Compound, Space group, Functional, Remark, Result
ordered GeIn1.5Al4.5, C2/c, ML-r2SCAN, -, ħω_p 6.69 eV
a-Ti23.9Si5.5W2.9O67.6, -, ML-r²SCAN+rVV10, a learned potential made the glass, elastic modulus (E) 92 GPa
"P-62m TaN(10-10) on P3221 SiO2(10-11), fit 2", -, ML-r²SCAN+rVV10, this method failed a lab check, separation work 3.42 J/m²
Hf3Tc2Zn(01-12) surface, P-3m1, ML-r2SCAN, -, surface energy γ 2.30 J/m²
SrGa2Te4(010) (Cccm) on top of AlAs(110) (F-43m), -, ML-r²SCAN+rVV10, this method failed a lab check, separation work 0.37 J/m²
Zr4IrV2O15, C2/c, ML-r²SCAN+U, -, elastic shear modulus 59 GPa
ordered Na0.5Li0.5TlSnO4, C2/c, ML-r2SCAN, -, me* 0.31 m_0
AlCuO3, Pnma, ML-r2SCAN, without LO-TO splitting, highest-frequency Γ mode without LO–TO splitting 740 cm^-1
Hg0.125Cd0.125Mg0.75Te/HgCdTe (Hg fraction 0.6875) interface (substrate: CdTe(001)), -, ML-HSE06 + SOC, this method failed a lab check, conduction-band offset (second layer minus the first layer) -1.29 eV
Ru3HGa4, Pmmm, ML-r2SCAN, -, bulk modulus B0 205 GPa
monolayer MoSSe (Se side down) on Pb(100), -, ML-r²SCAN+rVV10 with HSE06 band edges, this method failed a lab check, Schottky barrier height for electrons 0.64 eV
Ga7B18, P4/mmm, ML-r2SCAN, -, bulk modulus B0 143 GPa